## NbTaAg2O6 (P21212, orthorhombic), (031) facet
ML-r²SCAN results
surface energy: 0.92 J m-2